According to ML-hybrid DFT (HSE06), orthorhombic Mn<sub>2</sub>S<sub>4</sub>SrU (space group I222, No. 23) has an estimated energy gap of 1.65 eV.

According to ML-r²SCAN+rVV10, trigonal Be<sub>9</sub>PoSe<sub>11</sub>Zn<sub>3</sub> (space group P3m1, No. 156) has a formation energy of -0.81 eV atom⁻¹.